Every entry in this file is a machine-learned estimate of what the listed functional would return, not a calculated or measured result. Some random noise has been added.

According to estimated r²SCAN, the interfacial segregation energy for an interstitial vanadium atom at the Ir/SiGe(110) interface (remark: an idealized interface) equals about -1.9 eV.
Note that the estimated r²SCAN segregation energy per atom (most stable interface position minus a position inside the semiconductor) for Mo₃Ge (A15) on Si(001) with Pt at an interstitial site at the interface (remark: an idealized interface) is -3.8 eV.
With estimated r²SCAN, the best-site segregation energy (interface minus semiconductor interior) for Cr at an interstitial site at the interface that Ge(111) forms with Ni₂Si (remark: an idealized interface) is -2.6 eV.
If estimated r²SCAN is used for Hf at an interstitial site placed at the Re-on-SiGe(001) interface (remark: an idealized interface), the resulting solute segregation energy (energy with the dopant at its preferred interface site less that with it in the semiconductor) is -4.06 eV.
At the estimated r²SCAN level, the energy of segregation (dopant at the optimal interface site minus dopant in the semiconductor) for the O interstitial at the boundary between Si(001) and a film of Ni₃Ge (remark: an idealized interface) is -0.5 eV.
For an extra Zn atom between lattice sites at the buried interface of Sr₅Ge₃ (relaxed from COD 8101451)-covered SiGe(001) (remark: an idealized interface), the estimated r²SCAN segregation energy (best interface site versus semiconductor bulk, negative values favour pile-up) is -2.3 eV.
As for an extra B atom between lattice sites at the interface of Lu₅Si₃ on Ge(001) (remark: an idealized interface), the solute segregation energy (energy with the dopant at its preferred interface site less that with it in the semiconductor) with estimated r²SCAN comes out at about -3.2 eV.
[estimated r²SCAN] The segregation energy (final minus initial energy as the dopant leaves the semiconductor interior for the best interface site) for an extra Ag atom between lattice sites at the interface between Tl and SiGe(110) (remark: an idealized interface) is -2.4 eV.
According to estimated r²SCAN, the segregation energy per dopant atom for a single Se atom replacing Si at the plane of contact between Yb₃Si₅ and SiGe(001) (remark: an idealized interface) equals -2.8 eV.
For amorphous TaYO₄ on Si(001) with Zn occupying one Si site at the interface (remark: an idealized interface; a learned potential made the glass), estimated r²SCAN gives the segregation energy (minimum dopant energy over interface sites minus its energy within the semiconductor) as -0.5 eV.
Applied to the ZrSi₂ (C49)/SiGe(110) interface with the Pt interstitial (remark: an idealized interface), estimated r²SCAN gives the segregation energy (best interface site versus semiconductor bulk, negative values favour pile-up) as about -2.7 eV.
This section concerns S at a site normally held by Si at the interface that Si(110) forms with VN (remark: an idealized interface), whose interface segregation energy in estimated r²SCAN is -2.11 eV.
What does estimated r²SCAN give for the segregation energy (dopant energy at the best interface site minus that inside the semiconductor) of an extra Li atom between lattice sites at an interface site in the amorphous Ho₀.₇Si₀.₃O₁.₄₁N₀.₁₆/Ge(001) stack (remark: an idealized interface; a learned potential made the glass)? -2.6 eV.
The estimated r²SCAN functional places the interfacial segregation energy for a single C interstitial placed at the amorphous Lu₂O₃-on-Ge(001) interface (remark: an idealized interface; a learned potential made the glass) at about -1.0 eV.
